Estimates for ideal, clean interfaces

When diiron boride (101)/BaMoO3(100) is calculated with ML-r²SCAN+rVV10, the work per unit area to separate the interface into two free surfaces is 2.59 J/m^2.